At the ML-r²SCAN+rVV10 level, Ga₂GeTe [No. 122] shows a CBM effective mass of 0.064 m_0.
At the ML-DFT-r2SCAN level, Tc3Mo on amorphous HfSiO4 (remark: a learned potential made the glass; this method failed a lab check) shows an EWF of 4.26 eV.
According to ML-DFT-r2SCAN, the (001) surface of TiZn2 [Cmcm] has an adsorption energy E_ads of F at the r2SCAN level of -1.88 eV.
At the ML-r²SCAN on a learned potential's paths level, vacancy-mediated Sr self-diffusion in MnSrGeO₅ [No. 64] (ion charge: 3, path: the easiest) shows a migration barrier of 2.71 eV.
At the ML-DFT-HSE06 level, GaTlBr₄ [No. 13] shows an electronic dielectric constant of 3.45.
At the ML model of a learned potential level, amorphous In37Sb21Te42 shows a ρ of 5.76 g/cc.
According to ML-DFT-r2SCAN, amorphous ZrIrNbB (atomic ratio Zr:Ir:Nb:B = 63:14:10:13) (remark: a learned potential made the glass; the modulus is about 15% above a fully relaxed glass's) has an E of 92 GPa.
According to ML-DFT-r2SCAN, AuIrCa₂C [No. 123] has a ħω_p of 4.96 eV.
According to ML-DFT-HSE06, Cr2Ga4Se3S6 [P21] has an electronic dielectric constant of 6.20.
At the ML-DFT-HSE06 level, the (010) surface of K2CaSiO4 [Pca21] (from the bulk band edges) shows an ionization energy of 4.73 eV.
According to ML-r²SCAN with HSE06 band edges, the Sc₃FeC₄/AlGaAs₂(001) contact (remark: this method failed a lab check) has an electron injection barrier of 0.62 eV.
At the ML-DFT-r2SCAN level, the (010) surface of AgZn2GaS4 [Cm] shows an ionization energy of 5.93 eV.